Within ML-r2SCAN, cubic LaPd2In (Fm-3m, #225) is found to have a ΔHf of -0.76 eV atom⁻¹.